formula & symmetry & case & theory & specific surface energy [J/m²] \\
\hline
BaNb2O3(PO4)2 & R-3m & (0001) surface & ML-r2SCAN & 0.6 \\
Rh3MoCu2Zn8 & #10 & (10-1) slab & ML-r2SCAN & 1.5 \\
ZrTi8Ge3N9 & Cmmm & (201) surface & ML-r2SCAN & 1.3 \\
VFe4Ag & P4/mmm & (110) surface & ML-r2SCAN & 2.0 \\